Machine-learning estimates, not calculations

## Pnma HfSi(210) on R-3 MgTiO3(01-12)
surrogate r2SCAN+rVV10 results
remark: this method failed a lab check: work of separation
work of separation: 1.8 J/m²

## Sb2Te3 (0001)/K3P (10-10)
surrogate r2SCAN+rVV10 results
work of separation: 0.5 J/m²

## TaP (101)/δ-NbN (100)
surrogate r2SCAN+rVV10 results
work of separation: 2.4 J/m²

## Pm-3m LaZn(110) on P63/mmc Er(10-10)
surrogate r2SCAN+rVV10 results
work of separation: 2 J/m²

## P-3m1 Pd3P2S8(0001) on P-3m1 Li2CeN2(0001)
surrogate r2SCAN+rVV10 results
work of separation: 0.4 J/m²

## FePt (101)/Sm (0001)
surrogate r2SCAN+rVV10 results
work of separation: 3.4 J/m²

## Pt (100)/Na2PtO2 (001)
surrogate r2SCAN+rVV10 results
remark: this method failed a lab check: work of separation
work of separation: 1.1 J/m²

## Ni5Ge3 (110)/AlGaN2 (100) [wurtzite (11-20)]
surrogate r2SCAN+rVV10 results
remark: this method failed a lab check: work of separation
work of separation: 1.8 J/m²

## NdHg (111)/Ni3N (0001)
surrogate r2SCAN+rVV10 results
work of separation: 3.3 J/m²

## R-3m PtCoO2(01-12) on P31c Ge3N4(10-10)
surrogate r2SCAN+rVV10 results
remark: this method failed a lab check: work of separation
work of separation: 1.3 J/m²

## Mo5Si3 (100)/HfN (100)
surrogate r2SCAN+rVV10 results
work of separation: 3.1 J/m²

## PtGe2 (010)/Li (111)
surrogate r2SCAN+rVV10 results
work of separation: 2.1 J/m²

## FeSi (110)/tetragonal HfO2 (100)
surrogate r2SCAN+rVV10 results
work of separation: 1.6 J/m²

## ZrGe2 (010)/TbMg (100)
surrogate r2SCAN+rVV10 results
work of separation: 3.3 J/m²

## Hf (0001)/rock salt-structured NaF (001) interface
surrogate r2SCAN+rVV10 results
remark: this method failed a lab check: a work of adhesion's change between two substrates
work of separation: 0.6 J/m²

## Pmmn RuB2(001) on I4/mmm MoSi2(101)
surrogate r2SCAN+rVV10 results
work of separation: 3.7 J/m²

## SrMg (100)/NbB2 (10-11)
surrogate r2SCAN+rVV10 results
work of separation: 2.1 J/m²

## NbTe2 (20-1)/TmIn3 (111)
surrogate r2SCAN+rVV10 results
work of separation: 0.9 J/m²

## Pnma SrRuO3(010) on I-42d MgGeP2(001)
surrogate r2SCAN+rVV10 results
remark: this method failed a lab check: work of separation
work of separation: 2.4 J/m²

## Pnma Nb2C(201) on P63/mmc Pm(0001)
surrogate r2SCAN+rVV10 results
work of separation: 3.2 J/m²

## Pnma NaMgF3(101) on Pa-3 SrN2O6(100)
surrogate r2SCAN+rVV10 results
work of separation: 0.7 J/m²

## ferroelectric orthorhombic HfO2 (100)/Bi12SiO20 (100)
surrogate r2SCAN+rVV10 results
work of separation: 1.7 J/m²

## SrAg5 (0001)/ScAl3 (100)
surrogate r2SCAN+rVV10 results
work of separation: 2.3 J/m²

## AlB2-type YSi2 (11-20)/Cu (100)
surrogate r2SCAN+rVV10 results
work of separation: 2.3 J/m²

## CuAl2 (101)/Sb2Te3 (0001)
surrogate r2SCAN+rVV10 results
remark: this method failed a lab check: work of separation
work of separation: 0.6 J/m²

## TiAlN2 (110) [rock salt (100)]/Cu (111)
surrogate r2SCAN+rVV10 results
work of separation: 1.9 J/m²

## Ni(001) on TiSi-ended Ti5Si3(0001) (Mn5Si3 structure)
surrogate r2SCAN+rVV10 results
remark: this method has passed no lab check, and failed one on pairs that react
work of separation: 4.4 J/m²

## Pd (111)/CuBSe2 (103)
surrogate r2SCAN+rVV10 results
remark: this method failed a lab check: work of separation
work of separation: 1.6 J/m²

## FePd (001)/ZrRh3 (110)
surrogate r2SCAN+rVV10 results
work of separation: 5 J/m²

## Ta (110)/X1 oxyorthosilicate-structured La2SiO5 (−101) interface
surrogate r2SCAN+rVV10 results
remark: this method failed a lab check: a work of adhesion's change between two substrates
work of separation: 1.6 J/m²

## Rh (111)/Li-ended γ-LiAlO2-structured LiAlO2 (101) interface
surrogate r2SCAN+rVV10 results
remark: this method failed a lab check: a work of adhesion's change between two substrates
work of separation: 0.8 J/m²

## Ga (111)/WC (10-10)
surrogate r2SCAN+rVV10 results
work of separation: 2.4 J/m²